crystal & space group & system & functional & remark & result \\
\hline
Y$_{2}$Si$_{2}$O$_{7}$(010)/CO$_{2}$(111) [Fm$\bar{3}$m] interface & - & - & ML-r2SCAN+rVV10 with HSE06 band edges & - & valence-band offset (Y$_{2}$Si$_{2}$O$_{7}$ minus CO$_{2}$) 3.16 eV \\
SrSb4O11 & P-42m & (101) surface & ML-r2SCAN meta-GGA & - & O adsorption energy (r2SCAN) 2.59 eV \\
Nb$_{4}$AlW$_{2}$(011) slab & Cmcm & - & ML-RPBE & - & E$_{ads}$(H) from RPBE -0.88 eV \\
Li$_{5}$SbSe & P6$_{3}$/mmc & Sb-on-Li antisite defect & ML-HSE06 hybrid DFT & further charges may be stable & charge-state transition level (0/-1) referenced to the VBM 1.42 eV \\
Ir$_{4}$Bi$_{3}$ & R$\bar{3}$m & - & ML-r2SCAN meta-GGA & - & ρ(300 K) 37.3 μΩ-cm \\
RaMg$_{3}$Re$_{2}$Ni$_{3}$Se$_{6}$O$_{26}$ & P2$_{1}$/c & - & ML-r2SCAN+rVV10 & - & estimated energy band gap 2.32 eV \\
ScSeS & Pnma & temperature: 300 & ML-r2SCAN meta-GGA & - & directionally averaged lattice thermal conductivity κ$_{l}$ at room temperature for a monoisotopic composition (Peierls–Boltzmann equation, r2SCAN) 2.71 W/mK \\
Ta(Te) alloy at 800 K & - & - & ML-r2SCAN meta-GGA & - & ΔG$_{seg}$ (bulk → GB) -0.93 eV \\